Rough figures, taken from calculations and perturbed at random

| crystal | symmetry | system | method | remark | result |
|---|---|---|---|---|---|
| HfSiO4 | I41/amd | Al on Si's site next to F on O's site | approximate HSE | - | binding energy of the complex for neutral pair from neutral constituents (isolated defects minus complex) 6.73 eV |
| monoclinic Ga<sub>2</sub>O<sub>3</sub> | - | defect pair of Ga-site Be and Ga-site Li | approximate HSE | the host may rearrange around Be_Ga–Li_Ga(+1) | (1+/0) CTL above the VBM 1.1 eV |
| MgO | Fm-3m | magnesium divacancy | approximate HSE | v_Mg–v_Mg(-4) may not be converged | (3-/4-) CTL above the VBM 2.83 eV |
| 2H-MoS2 | P63/mmc | Ti on Mo's site | approximate HSE | - | (0/1-) CTL above the VBM 0.2 eV |
| 4H-SiC | - | defect pair of Si-site As and a vacant Si site | approximate HSE | As_Si–v_Si can rearrange into a lower defect; v_Si can rearrange into a lower defect | binding energy of the complex for As<sub>Si</sub><sup>1+</sup> + Va<sub>Si</sub><sup>3-</sup> ⇌ (As<sub>Si</sub>-Va<sub>Si</sub>)<sup>2-</sup> (isolated defects minus complex) 1.46 eV |
| diamond-cubic Si | - | migration of the In interstitial, 1+ charge state | approximate r²SCAN | - | E<sub>m</sub> (3D) 0.67 eV |
| HfO<sub>2</sub> | Pca2<sub>1</sub> | defect pair of Hf-site Ta and Hf-site Y | approximate HSE | some electrons of Ta_Hf–Y_Hf(-6) may be the host's own; Ta_Hf–Y_Hf(-6) may not be converged; some electrons of Ta_Hf(-5) may be the host's own; Ta_Hf(-5) may not be converged | binding energy of the complex for Ta<sub>Hf</sub><sup>5-</sup> + Y<sub>Hf</sub><sup>1-</sup> ⇌ (Ta<sub>Hf</sub>-Y<sub>Hf</sub>)<sup>6-</sup> (isolated defects minus complex) -0.54 eV |
| bixbyite Y<sub>2</sub>O<sub>3</sub> | - | diffusion of O-site C via O vacancies, 2- charge state | approximate HSE | At the highest saddle the closed shell isn't the lowest electronic state | E<sub>m</sub> (3D) 2.55 eV |
| h-BN | P6<sub>3</sub>/mmc | defect pair of B-site Al and a vacant B site | approximate HSE | Al_B–v_B(0) has rearranged away from the named sites | (0/1-) CTL above the VBM 2.9 eV |
| zinc-blende InP | - | migration of the S interstitial, neutral charge state | approximate r²SCAN | - | E<sub>m</sub> (3D) 0.75 eV |
| bixbyite Sc<sub>2</sub>O<sub>3</sub> | - | defect pair of Sc-site Al and Sc-site Al | approximate HSE | - | binding energy of the complex for neutral pair from neutral constituents (isolated defects minus complex) -0.42 eV |
| GeO2 | P3121 | As migration by the interstitial mechanism, α-quartz, charge -1 | approximate r²SCAN | - | E<sub>m</sub> (along [0 0 1] and possibly other directions) 1.7 eV |
| m-ZrO<sub>2</sub> | - | defect pair of Zr-site Al and Zr-site Ca | approximate HSE | the host may rearrange around Al_Zr–Ca_Zr(+1); a lower state of Al_Zr–Ca_Zr(+1) may be missing; the host may rearrange around Al_Zr(+1); the host may rearrange around Ca_Zr(0) | binding energy of the complex for Al<sub>Zr</sub><sup>1+</sup> + Ca<sub>Zr</sub><sup>0</sup> ⇌ (Al<sub>Zr</sub>-Ca<sub>Zr</sub>)<sup>1+</sup> (isolated defects minus complex) 1.38 eV |
| α-quartz SiO<sub>2</sub> | P3<sub>2</sub>21 | defect pair of Si-site Zr and a H interstitial | approximate HSE | - | binding energy of the complex for Zr<sub>Si</sub><sup>0</sup> + H<sub>i</sub><sup>1-</sup> ⇌ (Zr<sub>Si</sub>-H<sub>i</sub>)<sup>1-</sup> (isolated defects minus complex) 0.38 eV |
| bixbyite In2O3 | Ia-3 | C on O's site next to W on In's site | approximate HSE | the host may rearrange around C_O–W_In(+8); C_O–W_In(+8) may not be converged; C_O–W_In(+7) has rearranged away from the named sites; the host may rearrange around C_O–W_In(+7); C_O–W_In(+7) may not be converged; a level of C_O–W_In may be missing | (8+/7+) CTL above the VBM 0.48 eV |
| zinc-blende GaAs | F-43m | B on Ga's site next to Cu on Ga's site | approximate HSE | - | (1-/2-) CTL above the VBM 0.66 eV |